Properties predicted by machine learning for known or invented materials:

We ran ML-r2SCAN+rVV10 on monolayer α-In2Se3 (octahedral In down) on NiTe2 and found that its W<sub>ad</sub> (unrelaxed) is 0.32 J m⁻².
When a zirconium silicon sulfide contact to 1L-MoSe<sub>2</sub> is calculated with ML-r2SCAN+rVV10, the W<sub>ad</sub> (unrelaxed) is 0.30 J m⁻².
We ran ML-r2SCAN+rVV10 on a zirconium carbide (100) contact to 1L-BiOCl and found that its W<sub>ad</sub> (unrelaxed) is 0.39 J m⁻².
When a copper(100) contact to 1L-phosphorene is calculated with ML-r2SCAN+rVV10, the W<sub>ad</sub> (unrelaxed) is 1.61 J m⁻².
We ran ML-r2SCAN+rVV10 on a lead(100) contact to 1L-GeS and found that its W<sub>ad</sub> (unrelaxed) is 0.42 J m⁻².
We ran ML-r2SCAN+rVV10 on a palladium(100) contact to 1L-α-In<sub>2</sub>Se<sub>3</sub> (octahedral indium down) and found that its W<sub>ad</sub> (unrelaxed) is 2.12 J m⁻².
We ran ML-r2SCAN+rVV10 on a palladium(111) contact to 1L-BiOBr and found that its W<sub>ad</sub> (unrelaxed) is 0.65 J m⁻².
We ran ML-r2SCAN+rVV10 on an iridium(100) contact to 1L-WSSe (S side down) and found that its W<sub>ad</sub> (unrelaxed) is 1.65 J m⁻².